# Output of a DFT surrogate

Sr2Ni3AgP4 [#115] by ML-r2SCAN → λ at the reflectance dip 466 nm
Zr3Nb [#225] by ML-r2SCAN → λ at the reflectance dip 528 nm
Ba3YGa8 [#160] by ML-r2SCAN → λ at the reflectance dip 499 nm
Ba2Mg4Co3Ge [#115] by ML-r2SCAN → λ at the reflectance dip 512 nm
ScIrCo2 [#123] by ML-r2SCAN → λ at the reflectance dip 487 nm
BaCaAgIn [I-4m2] by ML-r2SCAN → λ at the reflectance dip 524 nm
Au5ZnSi [#123] by ML-r2SCAN → λ at the reflectance dip 456 nm
SrSV [#156] by ML-r2SCAN → λ at the reflectance dip 507 nm
Nb6SiHf [#200] by ML-r2SCAN → λ at the reflectance dip 457 nm
Sr2Si2Ge2IrRh3 [P-4m2] by ML-r2SCAN → λ at the reflectance dip 470 nm
V2MnW9 [P4/mmm] by ML-r2SCAN → λ at the reflectance dip 430 nm
YAuPtGa2 [#129] by ML-r2SCAN → λ at the reflectance dip 421 nm
Mg2Rh3Si2 [#166] by ML-r2SCAN → λ at the reflectance dip 531 nm
NdPd2Ge [#62] by ML-r2SCAN → λ at the reflectance dip 462 nm
Nb4Cu3Pt [#47] by ML-r2SCAN → λ at the reflectance dip 445 nm
CaZrAs2 [#166] by ML-r2SCAN+rVV10 → λ at the reflectance dip 467 nm
Zr6NbP2N3 [#164] by ML-r2SCAN → λ at the reflectance dip 486 nm
Sr5Mg4Ga [#123] by ML-r2SCAN → λ at the reflectance dip 661 nm
LaInFe8Ni10 [#47] by ML-r2SCAN → λ at the reflectance dip 527 nm
La2AuS2 [#15] by ML-r2SCAN → λ at the reflectance dip 552 nm
In6TaIr5 [#65] by ML-r2SCAN → λ at the reflectance dip 461 nm
Ba5Sc3S8 [#166] by ML-r2SCAN+rVV10 → λ at the reflectance dip 645 nm
Sr2ScSi4NiAg2 [Pnma] by ML-r2SCAN → λ at the reflectance dip 506 nm
Sn2PTe [#166] by ML-r2SCAN → λ at the reflectance dip 432 nm
RhHfPd2Cu2Al2 [P-4m2] by ML-r2SCAN → λ at the reflectance dip 514 nm
LaPd4AuSi [#123] by ML-r2SCAN → λ at the reflectance dip 531 nm
Zr4Au2C3 [#164] by ML-r2SCAN → λ at the reflectance dip 484 nm
TiNi2Hg3 [#227] by ML-r2SCAN → λ at the reflectance dip 566 nm
Be2AuS3 [#71] by ML-r2SCAN+rVV10 → λ at the reflectance dip 562 nm
Zr6Ni2IrOs3 [#146] by ML-r2SCAN → λ at the reflectance dip 471 nm
Ac2CoN2 [#139] by ML-r2SCAN → λ at the reflectance dip 530 nm
V4CrTa5 [#123] by ML-r2SCAN → λ at the reflectance dip 537 nm